PdAu2Bi2 (C2/m); ML-r²SCAN; elastic stiffness constant C$_{44}$ 19.6 GPa
La4 Pt1 Te3 (Cmmm, #65); ML-r²SCAN+rVV10; elastic stiffness constant C$_{44}$ 23.3 GPa
Ru3 Sb2 Zr2 (R3m, #160); ML-r²SCAN; elastic stiffness constant C$_{44}$ 90.4 GPa
Sr3NdNi4 (P4/mmm); ML-r²SCAN; elastic stiffness constant C$_{44}$ 20.6 GPa
YZnPd3Rh (C2/m); ML-r²SCAN; elastic stiffness constant C$_{44}$ 52.0 GPa
Sc2Rh2In (P4/mbm); ML-r²SCAN; elastic stiffness constant C$_{44}$ 41.2 GPa
Ga2 Sc2 Si1 (C2/m, #12); ML-r²SCAN; elastic stiffness constant C$_{44}$ 63.0 GPa
Au3 Fe2 Mn8 Na1 (P2/m, #10); ML-r²SCAN; elastic stiffness constant C$_{44}$ 46.5 GPa